Compound & Space group & System & Method & Result \\
\hline
LiO$_{9}$TaW$_{2}$ & C2/c & - & ML-HSE06 & predicted band gap 4.26 eV \\
Ta2Se & P4/ncc & (100) surface & ML-BEEF-vdW, on RPBE's structures & adsorption energy of CO by BEEF-vdW -1.17 eV \\